Values estimated by a neural network for known or invented materials (not first-principles results)

We ran ML-r2SCAN+rVV10 on amorphous W–Al–O–N (20.3 at.% W, 9.6 at.% Al, 59.6 at.% O and 10.5 at.% N) (remark: a learned potential made the glass) and found that its energy of formation is -2.24 eV/atom.